Task: estimate the ML-DFT (r2SCAN) result for Ir2Mn3RuSc6Sr2 [Cmcm, no. 63].
Answer: 633 nm reflectance 49.9 %

Task: estimate the ML-DFT (r2SCAN) result for Ba2Ge10Pd14Ru [P6_3/mmc, no. 194].
Answer: 633 nm reflectance 56.0 %

Q: What does ML-DFT (r2SCAN) give for ScGaSi6 [I4mm]?
A: The 633 nm reflectance is 61.7 %.

Task: estimate the ML-DFT (r2SCAN) result for CoS6TiW2 [Cmcm, no. 63].
Answer: 633 nm reflectance 37.1 %

Q: What does ML-DFT (r2SCAN) give for HfMn2P2 [I4/mmm, no. 139]?
A: The 633 nm reflectance is 51.9 %.

Q: What does ML-r2SCAN+rVV10 give for AgBi3Ca2Pt4 [P-4m2, no. 115]?
A: The 633 nm reflectance is 51.6 %.

Q: What does ML-DFT (r2SCAN) give for BaCuMg6 [I4/mmm, no. 139]?
A: The 633 nm reflectance is 76.5 %.

Q: What does ML-DFT (r2SCAN) give for HfPdZr2 [P4/mmm, no. 123]?
A: The 633 nm reflectance is 65.5 %.

Q: What does ML-DFT (r2SCAN) give for ScGeZn [Amm2]?
A: The 633 nm reflectance is 52.1 %.

Q: What does ML-DFT (r2SCAN) give for Y2CoGa3Si4 [P-4m2]?
A: The 633 nm reflectance is 60.6 %.

Q: What does ML-r2SCAN+rVV10 give for Ca6La10HgAsPt4Se18 [P2/m]?
A: The 633 nm reflectance is 22.3 %.

Q: What does ML-DFT (r2SCAN) give for HfSc2Ge3Pd3Pt2 [P63/mmc]?
A: The 633 nm reflectance is 46.6 %.

Q: What does ML-DFT (r2SCAN) give for N7Nb2Ti4 [P-3m1, no. 164]?
A: The 633 nm reflectance is 55.1 %.

Q: What does ML-DFT (r2SCAN) give for Ga6Nb2W3Zn9 [R-3m, no. 166]?
A: The 633 nm reflectance is 48.4 %.

Q: What does ML-DFT (r2SCAN) give for HfTaZr [Fmmm, no. 69]?
A: The 633 nm reflectance is 59.2 %.

Task: estimate the ML-DFT (r2SCAN) result for Ca2In2Li6P11 [I4/mmm, no. 139].
Answer: 633 nm reflectance 32.0 %